# A fitted model's guesses for materials that may not exist (not simulated directly)

When Ti2AlC (0001) on top of GdScO3 (001) is calculated with ML-r2SCAN+rVV10 with HSE06 band edges (remark: this method failed a lab check; 4f levels left out), the n-SBH is 1.8 eV.
When As1 Ca1 Co4 (space group Cmmm, #65) is calculated with ML-r²SCAN, the E_form is -0.2 eV/atom.
We ran ML-r2SCAN+rVV10 with HSE06 band edges on AlGaN2 (010) [wurtzite (10-10)] covered by TiO2 (101) [I4_1/amd] and found that its valence band lineup (TiO2 measured from AlGaN2) is -1.5 eV.
When I4/mmm Y2BiO2(001) on I4/mmm Rb2CaH4(001) is calculated with ML-r2SCAN+rVV10 (remark: this method failed a lab check), the W_sep is 0.8 J m-2.
We ran ML-r2SCAN+rVV10 on MoS2 monolayer supported on PdTe2 and found that its unrelaxed interfacial cleavage energy is 0.3 J m-2.
When Re (0001)/Al-terminated γ-LiAlO2-type LiAlO2 (101) is calculated with ML-r2SCAN+rVV10 with HSE06 band edges, the n-SBH is 3.2 eV.
We ran ML-r2SCAN+rVV10 on amorphous Si66Lu20B14 oxide (remark: a learned potential made the glass) and found that its energy of formation ΔEf is -3.0 eV/atom.
We ran ML-r²SCAN on Ag3 Al5 Sr2 (space group Ibam, #72) and found that its intrinsic resistivity at 300 K is 25 μΩ-cm.
We ran ML-r2SCAN+U+rVV10 on Ca3Fe8GeI32 (space group P43212) and found that its hole effective mass mh* is 6 mₑ.
When Al17 Fe21 Pd1 Te2 (space group P3m1, #156) is calculated with ML-r²SCAN, the predicted bandgap is 0.0 eV.
When Gd1 Na2 O9 Ti1 Y3 (space group I-4m2, #119) is calculated with ML-r²SCAN (remark: without LO-TO splitting), the top zone-centre optical mode is 706 1/cm.
When the GaAs (001)–CaAl2 interface is calculated with ML-r²SCAN, the interfacial energy is -0.3 J m-2.
When Rb2Sr2FeWF13 (space group P-1) is calculated with ML-r2SCAN+U+rVV10, the hole effective mass mh* is 33 mₑ.
When C1 La1 O7 Re1 (space group Pca2_1, #29) is calculated with ML-HSE06, the predicted bandgap is 5.0 eV.
We ran ML-r²SCAN on Al2 Ba2 Bi1 Sb1 (space group P-31c, #163) and found that its bulk elastic modulus is 35 GPa.
We ran ML-r2SCAN+U on O24 P6 Ta3 W1 (space group R3, #146) and found that its predicted bandgap is 1.7 eV.
When neutral Vac_In in H1 In1 Se2 (space group Cc, #9) (indium-rich environment) is calculated with ML-r²SCAN, the formation energy is 3.3 eV.
When I-42d AgAlTe2(110) on Fm-3m Tl2PtCl6(110), fit 2 is calculated with ML-r2SCAN+rVV10 (remark: this method failed a lab check), the W_sep is 0.4 J m-2.
When a-W-Ga-O-N (cation ratio W:Ga = 51:49, N/(N+O) = 0.24) is calculated with ML-r2SCAN with HSE06's shift (remark: a learned potential made the glass; this method failed a lab check), the predicted optical gap E_opt from Tauc extrapolation is 3.5 eV.
When the CaTiO3–PbTiO3 heterointerface on SrTiO3(001) is calculated with an ML model of a dielectric-dependent hybrid with spin–orbit coupling (remark: this method failed a lab check), the valence band lineup (CaTiO3 measured from PbTiO3) is -1.2 eV.
We ran ML-r²SCAN on the Er1 K1 Mo2 O8 (001) surface (space group Pbcn, #60) (from the bulk band edges) (remark: 4f levels left out) and found that its ionization potential is 7.3 eV.
We ran ML-r2SCAN+rVV10 on BeSb2 (space group P21/c) (temperature: 300) and found that its average LTC at room temperature excluding isotope scattering, from r2SCAN Boltzmann transport calculations is 23 W/(m·K).
When Ge1 O6 Sr1 Te1 (space group P-31c, #163) is calculated with ML-r²SCAN, the static relative permittivity is 9.
We ran ML-r²SCAN on As2 Ca1 S6 Si1 (space group P4_2/mmc, #131) and found that its bulk elastic modulus is 24 GPa.
When La on Sr's site in Sr5Ac6O14 (space group P21/c) is calculated with ML-HSE06 (remark: further charges may be stable), the donor level (+1/0) above Ev is 4.3 eV.
We ran ML-r2SCAN+rVV10 with HSE06 band edges on HfN (100) on top of Y2O3 (110) (remark: this method failed a lab check) and found that its n-SBH is 0.8 eV.
When Cs2 Li2 Pu1 Se4 (space group C2/m, #12) is calculated with ML-r2SCAN+rVV10, the E_form is -1.6 eV/atom.
When monolayer WSSe (S side down) on NiTe2 is calculated with ML-r2SCAN+rVV10 with HSE06 band edges (remark: this method failed a lab check), the n-SBH is 0.6 eV.
When the β-(In0.125Ga0.875)2O3–β-Al0.75In0.5Ga0.75O3 heterointerface on β-Al0.25Ga1.75O3(001) is calculated with an ML model of a dielectric-dependent hybrid with spin–orbit coupling (remark: this method failed a lab check), the conduction band lineup (β-Al0.75In0.5Ga0.75O3 measured from β-In0.25Ga1.75O3) is 0.2 eV.
When V (110)/Al-terminated 211 MAX-type V2AlC (0001) is calculated with ML-r2SCAN+rVV10 (remark: this method failed a lab check), the W_sep is 4.4 J m-2.
We ran ML-r2SCAN+rVV10 on WO(V2O7) (space group C2/m) (remark: without LO-TO splitting) and found that its top zone-centre optical mode is 1082 1/cm.
We ran ML-r²SCAN on Co2AlSb (space group P4/mmm) and found that its plasma energy is 4.7 eV.